Estimates for ideal, clean interfaces

Formula & Functional & Remark & Ideal work of separation (W$_{sep}$) [J/m²] \\
\hline
Im-3m Cr(100) on P-6m2 WC(10-11) & surrogate r2SCAN+rVV10 & - & 4.51 \\
orthorhombic PtGe(001) deposited on orthorhombic PtSi(100) & surrogate r2SCAN+rVV10 & - & 3.29 \\
cubic Al(110) deposited on hexagonal WC(11-20) & surrogate r2SCAN+rVV10 & - & 3.59 \\
cubic TmAu(110) deposited on hexagonal Y$_{5}$Si$_{3}$(10-10) & surrogate r2SCAN+rVV10 & - & 2.45 \\
hexagonal NbAu$_{2}$(10-11) deposited on orthorhombic HfSi$_{2}$(021) & surrogate r2SCAN+rVV10 & - & 2.9 \\
Fd-3m Si(111) on Fm-3m RbF(100) & surrogate r2SCAN+rVV10 & - & 0.6 \\
hexagonal Re(10-10) deposited on cubic LaMg$_{3}$(111) & surrogate r2SCAN+rVV10 & - & 3.4 \\
tetragonal FePt(001) deposited on orthorhombic HfGeTe$_{4}$(010) & surrogate r2SCAN+rVV10 & this method failed a lab check: work of separation & 2.2 \\
P-3m1 Pd3P2S8(0001) on Cmcm CaSO4(100) & surrogate r2SCAN+rVV10 & - & 0.15 \\
cubic KCl(100) deposited on hexagonal MgTe(10-10) & surrogate r2SCAN+rVV10 & - & 0.35 \\
Im-3m Fe(110) on Fm-3m NaF(100) & surrogate r2SCAN+rVV10 & this method failed a lab check: work of separation & 0.35 \\
Imm2 Cu2SnTe3(010) on I4/mmm Rb2HgO2(101) & surrogate r2SCAN+rVV10 & this method failed a lab check: work of separation & 0.34 \\